Compound; Space group; Functional; Result
ErTlP₂Se₆; P2₁; ML-r2SCAN and r2SCAN+rVV10; reflectance below the gap 0.22
B₃H₈NO₆AsZn; P2₁/c; ML-r2SCAN + spin-orbit coupling; conduction spin splitting 0 meV